Estimates only: a machine-learned model predicted what each named method would give, and no value below is a calculation or measurement. Some random noise has been added.

The energy of segregation (dopant at the optimal interface site minus dopant in the semiconductor) that estimated r²SCAN assigns to an interstitial tungsten atom at the interface between Mo and Ge(110) (remark: an idealized interface) is -3.78 eV.
Estimated r²SCAN | substitutional beryllium on the Si site at the Si(100) face beneath a layer of BaSi (relaxed from COD 2311051) (remark: an idealized interface) | dopant segregation energy (positive if the dopant prefers the semiconductor interior to every interface site) | about -1.8 eV
The estimated r²SCAN prediction for the dopant segregation energy (best interface site relative to the semiconductor interior, negative if the interface is preferred) of an extra copper atom between lattice sites at the interface of Ge(111) with an overlayer of Mo3Ge (remark: an idealized interface) is -1.1 eV.
We consider the TiN/Si(110) interface with tin on a host lattice site (remark: an idealized interface), for which the estimated r²SCAN segregation energy (final minus initial energy as the dopant leaves the semiconductor interior for the best interface site) is -0.6 eV.
In estimated r²SCAN, the dopant segregation energy associated with the chromium interstitial placed at the Nb2Se (relaxed from COD 2106860)-on-Si(100) interface (remark: an idealized interface) is about -1.2 eV.
Within the estimated r²SCAN approximation, the energy of segregation (dopant at the optimal interface site minus dopant in the semiconductor) for one carbon atom in an interstitial position at the plane of contact between C49-TiSi2 and Ge(111) (remark: an idealized interface) takes the value -3.13 eV.
Property: bulk-to-interface segregation energy; system: an extra niobium atom between lattice sites at an interface site in the Cd/SiGe(100) stack (remark: an idealized interface); estimated r²SCAN value: about -0.59 eV.
Estimated bulk-to-interface transfer energy (dopant energy at the best interface site minus that in the semiconductor) for tin occupying one Ge site at the Ge(111) face beneath a layer of PtGe2 (CaCl2 type) (remark: an idealized interface) (estimated r²SCAN): -0.4 eV.
For reference, the estimated r²SCAN dopant segregation energy (best interface site relative to the semiconductor interior, negative if the interface is preferred) for the manganese interstitial located at the Si(100)/LaZn boundary (remark: an idealized interface) is about -1.7 eV.
What does estimated r²SCAN give for the interface segregation energy (referenced to the dopant inside the semiconductor, negative if the best interface site attracts it) of the silver interstitial in the interfacial region of Pt2Ge/Si(111) (remark: an idealized interface)? about -2.06 eV.
If estimated r²SCAN is used for the Ta_i defect at the interface between amorphous La0.6Al0.4O1.5 and Ge(100) (remark: an idealized interface; a learned potential made the glass), the resulting minimum segregation energy (interface minus semiconductor interior, at the most favourable site) is -6.8 eV.
For a system consisting of the hydrogen interstitial at the interface of Ni3Ge on Si(111) (remark: an idealized interface), the estimated r²SCAN bulk-to-interface segregation energy is -0.73 eV.
Q: What is the estimated r²SCAN solute segregation energy (energy with the dopant at its preferred interface site less that with it in the semiconductor) for an interface between Cu3Se2 and Si(110) containing an extra zinc atom between lattice sites (remark: an idealized interface)? A: about -2.9 eV.
